In place of calculations or measurements, all entries below give a machine-learned model's estimate of what the named method would yield. Some random noise has been added.

According to ML-predicted r2SCAN+rVV10, the work of separation after relaxation for the Ag(111)/Ta-ended TaB2(0001) (aluminium diboride structure) interface with 6.9 atoms of H per square nanometre (remark: this method has passed no lab check, and failed one on pairs that react) equals 2.51 J/m2.
For an interface holding 9.4e14 Cl atoms per square centimetre between Pb(001) and Pd2Si(10-11) (Fe2P structure) (remark: not checked against measurements), we find the ML-predicted r2SCAN impurity-modified work of separation to be 0.2 J/m2.
Result for BiOCl(001) (matlockite structure) covered first with 5.3e14 H atoms per square centimetre and then with Pt(001) (remark: this method failed a lab check: a work of adhesion's change between two substrates), ML-predicted r2SCAN+rVV10 level, relaxed film-substrate work of separation: 0.4 J/m2.
In the case of the interface between Ru(0001) and MgO(110) (rock salt structure) containing 1.2e15 atoms/cm² of F (remark: not checked against measurements), the relaxed separation energy per unit area from ML-predicted r2SCAN is 1.4 J/m².
With exchange and correlation described by ML-predicted r2SCAN+rVV10, the relaxed work of separation (impurity left on the energetically preferred surface) for CoSi2(110) (fluorite structure) coated with Bi(0001), with a sheet density of 9.2e14 N atoms per cm² at the boundary (remark: this method has passed no lab check, and failed one on pairs that react) is about 0.7 J/m2.
For the relaxed separation work (lower of the values for leaving the impurity on the film or on the substrate) of Bi(0001)/Fe2P-type Pd2Si(0001) with 4.8 H atoms per square nanometre between film and substrate (remark: not checked against measurements), ML-predicted r2SCAN yields 0.8 J/m2.
